# Estimates from a network trained on simulations for possibly hypothetical materials (not simulated directly)

## Pt2NiAu (space group I4/mmm, No. 139)
ML-r2SCAN results
interband ε2 (2 eV): 20.9